# Approximate values from a learned model for possibly hypothetical materials

| Formula | Space group | Functional | E_f [eV per atom] |
|---|---|---|---|
| Y5Np3V2Te7 | Pnna, orthorhombic | ML-DFT-r2SCAN | -1.2 |